Estimated by a model fitted to DFT

hexagonal Mg(101̄1) deposited on tetragonal Nd₂O₂Te(103); ML-estimated r2SCAN+rVV10 (remark: this method failed a lab check: work of separation); work of separation 0.8 J/m²